## Tl2S5 [I4/m]
ML-r2SCAN+rVV10 results
bulk modulus: 26.6 GPa

## Ru2Tm2La3 [C2/c]
ML-r2SCAN meta-GGA results
bulk modulus: 51.6 GPa